{"compound": "monoclinic FrC₃ON₃", "space_group": "C2/c, #15", "method": "ML-r²SCAN", "r2SCAN Eg w/o SOC [eV]": 2.46}
{"compound": "rhombohedral ZnNa₄P₂", "space_group": "R3̄m, #166", "method": "ML-r²SCAN", "r2SCAN Eg w/o SOC [eV]": 1.35}